Properties predicted by machine learning (not calculations)

When Th$_4$SnGeC$_2$ in P$\bar{6}$m2, #187 is calculated with ML-DFT-r2SCAN, the ε$_2$^inter(3 eV) is 13.1.

We ran ML-DFT-r2SCAN on Y$_8$Hf$_4$C$_5$O$_2$ in P$\bar{4}$m2, #115 and found that its ε$_2$^inter(3 eV) is 7.55.

When MgTi4GaC2 in P-6m2 is calculated with ML-DFT-r2SCAN, the ε$_2$^inter(3 eV) is 12.4.

We ran ML-r²SCAN+rVV10 on Sr$_2$Mn$_5$Ga$_4$Co$_8$Pd in Cm, #8 and found that its ε$_2$^inter(3 eV) is 12.6.

When La$_6$Mg$_5$Co$_3$Si$_{10}$Rh$_6$ in Cmmm, #65 is calculated with ML-DFT-r2SCAN, the ε$_2$^inter(3 eV) is 11.8.

When Y$_7$Al in Fm$\bar{3}$m, #225 is calculated with ML-DFT-r2SCAN, the ε$_2$^inter(3 eV) is 8.4.

We ran ML-r²SCAN+rVV10 on Ag$_4$Sn$_3$Ge$_6$Te$_{13}$ in P3m1, #156 and found that its ε$_2$^inter(3 eV) is 20.0.

When Hf$_3$C$_2$N in P$\bar{3}$m1, #164 is calculated with ML-DFT-r2SCAN, the ε$_2$^inter(3 eV) is 8.3.